Surrogate-model predictions

Q: What does ML-r2SCAN+rVV10 give for C2/c NdB$_{3}$O$_{6}$ (10$\bar{1}$) grown on P$\bar{4}$3m Cu$_{3}$NbS$_{4}$ (100)?
A: The work of separation per unit area is 0.62 J/m^2.

Task: estimate the ML-r2SCAN+rVV10 result for the Sn (100)–YB-terminated YB$_{2}$ (11$\bar{2}$1) interface (remark: this method has passed no lab check, and failed one on pairs that react).
Answer: interface separation energy 1.66 J/m^2

Task: estimate the ML-r2SCAN+rVV10 result for Fm$\bar{3}$m YB$_{12}$ (110) grown on I4$_{1}$/amd Sn (101).
Answer: work of separation per unit area 1.78 J/m^2

Q: What does ML-r2SCAN+rVV10 give for P63/mcm Hf5Si3(10-10) on Pnma LaFeO3(100) (remark: this method failed a lab check: work of separation)?
A: The work of separation per unit area is 3.12 J/m^2.

Task: estimate the ML-r2SCAN+rVV10 result for the Tl (0001)–LaPO$_{4}$ (001) interface (remark: this method failed a lab check: a work of adhesion's change between two substrates).
Answer: interface separation energy 0.45 J/m^2

Task: estimate the ML-r2SCAN+rVV10 result for Pm$\bar{3}$m LuMg (110) grown on I$\bar{4}$2d ZnSnSb$_{2}$ (110) (remark: this method failed a lab check: work of separation).
Answer: work of separation per unit area 1.85 J/m^2

Task: estimate the ML-r2SCAN+rVV10 result for I4/mmm WSi$_{2}$ (001) grown on Fm$\bar{3}$m K$_{2}$O (111) (remark: this method failed a lab check: work of separation).
Answer: work of separation per unit area 0.5 J/m^2

Q: What does ML-r2SCAN+rVV10 give for I4/mcm Fe$_{2}$B (001) grown on C2/c BiVO$_{4}$ (010) (remark: this method failed a lab check: work of separation)?
A: The work of separation per unit area is 1.91 J/m^2.